Crystal	Functional	Remark	Young's modulus [GPa]
glassy 62.5SiO₂-33.3MgO-4.2Y₂O₃ (mol%)	ML-r²SCAN+rVV10	a learned potential made the glass	87
glassy 51.6MgO-38.5ZrO₂-9.9Al₂O₃ (mol%)	ML-r²SCAN+rVV10	a learned potential made the glass	134
glassy Mg₀.₄₄Al₀.₃₂Y₀.₂₄O₀.₅₆₂N₀.₄₇₉	ML-r²SCAN+rVV10	a learned potential made the glass	132
glassy Al₀.₅₃Hf₀.₂₉Si₀.₁₈O₁.₀₅₆N₀.₄₅₃	ML-r²SCAN+rVV10	a learned potential made the glass	160
glassy 44SiO₂-39SnO₂-17ZrO₂ (mol%)	ML-r²SCAN+rVV10	a learned potential made the glass	87
glassy 67HfO₂-33PbO (mol%)	ML-r²SCAN+rVV10	a learned potential made the glass	83
glassy 68.1Li₂O-31.9MgO (mol%)	ML-r²SCAN+rVV10	a learned potential made the glass	80
amorphous Zr64Al25Hf11 oxynitride with 43% N	ML-r²SCAN+rVV10	a learned potential made the glass	154
glassy As₂₆Si₅Te₆₉	ML-r²SCAN+rVV10	a learned potential made the glass	18.8
glassy Al₄₉Zr₃₃Te₁₈	ML-r²SCAN+rVV10	a learned potential made the glass	91
glassy 68.7ZrO₂-28.7TiO₂-2.6Ta₂O₅ (mol%)	ML-r²SCAN+rVV10	a learned potential made the glass	134
glassy 50.9Al₂O₃-34.3Ta₂O₅-14.8HfO₂ (mol%)	ML-r²SCAN+rVV10	a learned potential made the glass	125
glassy Hf₀.₆₆Al₀.₁₉Si₀.₁₅O₁.₇₃₉N₀.₁₁₁	ML-r²SCAN+rVV10	a learned potential made the glass	141
glassy Ga₃₄Se₃₉Hf₂₇	ML-r²SCAN+rVV10	a learned potential made the glass	66
amorphous In77Ir23 oxide	ML-r²SCAN+rVV10	a learned potential made the glass	101
melt-quenched amorphous Ta₅₃Ti₄₇	ML-r²SCAN	a learned potential made the glass; the modulus is about 15% above a fully relaxed glass's	105
amorphous Ti38Nb37Ta25 oxide	ML-r²SCAN+rVV10	a learned potential made the glass	90
amorphous As16Se84	ML-r²SCAN+rVV10	a learned potential made the glass	12.4
glassy 69.5Ta₂O₅-16.9HfO₂-13.6SiO₂ (mol%)	ML-r²SCAN+rVV10	a learned potential made the glass	92
glassy In₇S₅₂Te₄₁	ML-r²SCAN+rVV10	a learned potential made the glass	19.0
glassy Hf₀.₈₁Al₀.₁₉O₁.₇₁₂N₀.₁₂₉	ML-r²SCAN+rVV10	a learned potential made the glass	157
glassy Ge₃₀Te₂₆Sb₄₄	ML-r²SCAN+rVV10	a learned potential made the glass	32.4
glassy 70.9Ta₂O₅-29.1ZrO₂ (mol%)	ML-r²SCAN+rVV10	a learned potential made the glass	97
melt-quenched amorphous As₂₀Ba₄₁Ag₂₀Zn₁₉	ML-r²SCAN+rVV10	a learned potential made the glass	29.6